Surrogate-model predictions

According to ML-predicted r²SCAN+rVV10, orthorhombic V6Si5(010) on a rutile IrO2(110) substrate has a work of separation of 3.99 J/m².
At the ML-predicted r²SCAN+rVV10 level, cubic SrN2O6(110) on a cubic GaAs(110) substrate shows a work of separation of 0.36 J/m².